| Formula | Space group | System | Method | Remark | Result |
|---|---|---|---|---|---|
| amorphous Al67Se33 oxide | - | - | ML-r2SCAN+rVV10 | a learned potential made the glass | mean cation coordination number 4.41 |
| SnTi2O5 | Cmcm | at 300 K | ML-r2SCAN+U | - | Λ_median of heat-carrying phonons 11.3 nm |
| Mg₃V₄(PO₄)₆ | P-1 | - | ML-r2SCAN+U and HSE06 | - | highest longitudinal-optic (LO) polar mode frequency 1264 1/cm |
| Al₄P₂I₃Br₃ | I-4 | substitutional Te on the I site | ML-r2SCAN, against HSE06's band edges | - | trap depth of the deepest defect level, relative to the nearest band edge 1.23 eV |